Machine-learning estimates, not calculations

ML-predicted HSE06 gives Ni on Al's site next to a vacancy of Al in θ-Al2O3 an energy lowering upon pairing, Ni_Al(0) + v_Al(+1) → Ni_Al–v_Al(+1) of 0.51 eV.